Estimates, from a fitted model

# ML-estimated dielectric constant ε_∞; ML-estimated bulk modulus [GPa]
Eu₂Pb₂O₇ 5.7 160
Al₂Cd₂CS₃ 5.8 78
Sr₃Ta₂O₈ 3.65 100
Sr₃CaBr₈ 3.07 25
monoclinic Er₂S₂.₉Se₀.₁ (space group No. 11) 6.2 78
Y₇Ti₃Sb₃O₂₄ 4.24 170
SrCoSbO₅ 3.98 110
PbZr₀.₄Hf₀.₆O₃ 5.5 110
Sr₃V₂(SeO₄)₄ 3.62 52
Mg₀.₉₂Zn₀.₀₈O 3.06 160
MoH₆ 4.95 21
Hf₃InBiTeSe₈ 10.5 40
Ca3B10Br2O17 2.85 80
Er₂Pb₂O₇ 4.93 170
KRb₃MnF₈ 2.09 31
Sb₂Mg 12.6 35
Y₃NiF₁₁ 2.24 90
hexagonal Al₀.₆₄In₀.₁₂₆₁C₀.₀₀₃₉Ga₀.₂₃N (space group No. 186) 4.55 180
orthorhombic Hg₂Mn₂N₂O (space group No. 62) 8.2 80
F7KNi3 2.14 77
Zn2Si 15.8 77
IrI3 7.2 23
BrCl5 3.73 6.7
Ba₂Cu(ClO)₂ 4.36 55